1. TiScHfYN4 (Pma2): ML-r²SCAN interband ε_2 at 5 eV 6.16
2. TaTi2B6 (P6/mmm): ML-r²SCAN interband ε_2 at 5 eV 9.3
3. GaIn2ZnNb4 (P4/mmm): ML-r²SCAN interband ε_2 at 5 eV 10.4
4. ordered Hf0.2Zr0.8Ru (P4/mmm): ML-r²SCAN interband ε_2 at 5 eV 14.4